Estimates for ideal, clean interfaces

At the estimated r2SCAN+rVV10 level, a film of Ta(110) on Sn-terminated CaSnO$_{3}$(010) (remark: this method failed a lab check: a work of adhesion's change between two substrates) shows a reversible work per unit area to separate the interface into two free surfaces of 3.97 J/m^2.

According to estimated r2SCAN+rVV10, TiAl$_{3}$(001) on top of TaBO$_{4}$(110) (remark: this method failed a lab check: work of separation) has a work per unit area to separate the interface into two free surfaces of 1.99 J/m^2.

According to estimated r2SCAN+rVV10, PtSi(100) on top of hexagonal CdSe(10$\bar{1}$0) (remark: this method failed a lab check: work of separation) has a work per unit area to separate the interface into two free surfaces of 1.03 J/m^2.

At the estimated r2SCAN+rVV10 level, MoC(11$\bar{2}$0) on top of LaOBr(001) (remark: this method failed a lab check: work of separation) shows a work per unit area to separate the interface into two free surfaces of 0.49 J/m^2.

At the estimated r2SCAN+rVV10 level, I4/m Zr5Te4(100) on Cc Cu2SnS3(010) (remark: this method failed a lab check: work of separation) shows a work per unit area to separate the interface into two free surfaces of 1.28 J/m^2.

At the estimated r2SCAN+rVV10 level, a film of Cu$_{3}$Au(111) on PbF$_{2}$(110) (remark: this method failed a lab check: a work of adhesion's change between two substrates) shows a reversible work per unit area to separate the interface into two free surfaces of 0.51 J/m^2.

At the estimated r2SCAN+rVV10 level, P-31c Ti3O(0001) on Pm-3m RuAl(100) shows a work per unit area to separate the interface into two free surfaces of 6.54 J/m^2.

According to estimated r2SCAN+rVV10, ZrRh$_{3}$(100) on top of LaRhO$_{3}$(001) (remark: this method failed a lab check: work of separation) has a work per unit area to separate the interface into two free surfaces of 3.43 J/m^2.

According to estimated r2SCAN+rVV10, TiN(100) on top of MgGeP$_{2}$(001) (remark: this method failed a lab check: work of separation) has a work per unit area to separate the interface into two free surfaces of 1.13 J/m^2.

According to estimated r2SCAN+rVV10, CoPt(001) on top of Th(100) has a work per unit area to separate the interface into two free surfaces of 4.47 J/m^2.

According to estimated r2SCAN+rVV10, InP(110) on top of CsO(010) has a work per unit area to separate the interface into two free surfaces of 0.45 J/m^2.

At the estimated r2SCAN+rVV10 level, Pm-3m Sc3InN(110) on P31c Si3N4(10-10) (remark: this method failed a lab check: work of separation) shows a work per unit area to separate the interface into two free surfaces of 2.95 J/m^2.